These notes report only estimates from a machine-learned model of what the named methods would give, not calculations or measurements. Some random noise has been added.

For reference, the surrogate r²SCAN best-site segregation energy for tin on the Si sublattice located at the Si(111)/TiAl2 boundary (remark: an idealized interface) is -0.5 eV.
The predicted bulk-to-interface segregation energy for arsenic at a site normally held by Si in the interfacial region of Pt3Si (cementite type)/SiGe(001) (remark: an idealized interface), using surrogate r²SCAN, is about -1.1 eV.
In the surrogate r²SCAN description of tin occupying one Si site at the interface between Pd (fcc) and Si(001) (remark: an idealized interface), the segregation energy (dopant energy at the best interface site minus that inside the semiconductor) is -0.7 eV.
According to surrogate r²SCAN, the minimum segregation energy (interface minus semiconductor interior, at the most favourable site) for the BaGe6/Si(110) interface with arsenic at a site normally held by Si (remark: an idealized interface) equals -1.5 eV.
This section concerns the NbN/Ge(110) heterointerface hosting the iron interstitial (remark: an idealized interface), whose interfacial dopant segregation energy in surrogate r²SCAN is -3.0 eV.
With exchange and correlation described by surrogate r²SCAN, the segregation energy (energy change on moving the dopant from inside the semiconductor to its most stable interface site) for a substitutional indium atom at an interface site in the Ag/Ge(110) stack (remark: an idealized interface) is about -0.5 eV.
For reference, the surrogate r²SCAN best-site segregation energy (interface minus semiconductor interior) for the Li_i defect at the Ni3Si/SiGe(001) interface (remark: an idealized interface) is -1.2 eV.
When a single carbon interstitial sitting between the YGe film and the SiGe(001) surface (remark: an idealized interface) is treated with surrogate r²SCAN, the segregation energy (dopant energy at the best interface site minus that inside the semiconductor) is -2.15 eV.
Using surrogate r²SCAN, we find that the interfacial dopant segregation energy for the VSi2/Ge(110) interface with silicon occupying one Ge site (remark: an idealized interface) is 0.0 eV.
Entry for a single phosphorus atom replacing Si at the interface that Si(001) forms with Zr5Ge3 (remark: an idealized interface): surrogate r²SCAN interface segregation energy (lowest-energy interface site minus semiconductor bulk site) = -1.3 eV.
The interface segregation energy (referenced to the dopant inside the semiconductor, negative if the best interface site attracts it) obtained with surrogate r²SCAN for gallium on a host lattice site at the interface between Ru and Si(110) (remark: an idealized interface) is about -0.8 eV.
Within the surrogate r²SCAN approximation, the minimum segregation energy (interface minus semiconductor interior, at the most favourable site) for titanium at an interstitial site at the amorphous ErLaO3/Si(001) interface (remark: an idealized interface; a learned potential made the glass) takes the value -6.97 eV.
Within the surrogate r²SCAN approximation, the energy of segregation (dopant at the optimal interface site minus dopant in the semiconductor) for sulfur at an interstitial site in the interfacial region of Rh2Si (Co2Si type)/Si(111) (remark: an idealized interface) takes the value about -1.2 eV.
